Output of a DFT surrogate for materials that may not exist (not first-principles results):

Crystal; Space group; System; Theory; Remark; Result
cubic AuHf₃N (100) surface; Pm3̄m; -; ML-DFT-r2SCAN; -; surface energy 1.90 J/m²
Zn₀.₅₁Mg₀.₄₂Ta₀.₀₇O₁.₁₀₅ glass; -; -; ML-r2SCAN+rVV10; a learned potential made the glass; density 4.95 g/cm³
monoclinic NiGeP₃; Cc; -; ML-DFT-r2SCAN; -; estimated band gap 0.00 eV
amorphous Al45Ni38Nb17 oxide; -; -; ML-r2SCAN+rVV10; a learned potential made the glass; formation energy -2.67 eV/atom
rhombohedral Ga₂In₂TlF₉; R3̄c; -; ML-r2SCAN+U; -; bulk modulus 41.5 GPa
Cr(110)/single-layer PbI₂; -; -; ML-r2SCAN+rVV10; -; unrelaxed work of separation 2.32 J/m²
triclinic MoPr₂B₂O₉; P1̄; interstitial O; ML-r2SCAN with HSE06 band edges; "further charges may be stable; 4f levels left out"; transition level above valence band (+1/0) 1.30 eV
TiP on O-terminated diamond(110); -; -; ML-r2SCAN with HSE06 band edges; this method failed a lab check; electron barrier 3.22 eV
β-In₀.₅Ga₁.₅O₃/β-Al₀.₇₅Ga₁.₂₅O₃ (substrate: β-Al₀.₂₅In₀.₂₅Ga₁.₅O₃(010)); -; -; an ML model of a dielectric-dependent hybrid + SOC; this method failed a lab check; hole barrier from the first layer into the second -0.01 eV
BaAl₂O₄(0001)/Ni₂Ge(001) interface; -; -; ML-r2SCAN+rVV10; this method failed a lab check; work of separation 1.73 J/m²
As8Ir14Rh2N5O35; P2/m; (001) surface; ML-r2SCAN+rVV10; -; work function 5.55 eV
Ba2MgAs2; Cmc21; Co on Mg's site; ML-DFT-HSE06; further charges may be stable; transition level above valence band (0/-1) 0.99 eV